Q: What does ML-DFT (r2SCAN) give for tetragonal Sc$_4$PtMg$_3$ (P4/mmm)?
A: The modulus of elasticity in shear is 31 GPa.

Q: What does ML-DFT (r2SCAN) give for monoclinic Cs$_2$MgGeS$_4$ (C2/m)?
A: The low-frequency dielectric constant is 7.

Q: What does ML-hybrid DFT (HSE06) give for the (105) face of tetragonal Cs$_3$TiOF$_5$ (I4mm) (from the bulk band edges)?
A: The ionization energy is 6.3 eV.

Q: What does ML-DFT (r2SCAN) give for Ti2Al12Cu9Ni3 (Cmmm)?
A: The plasma frequency is 3.7 eV.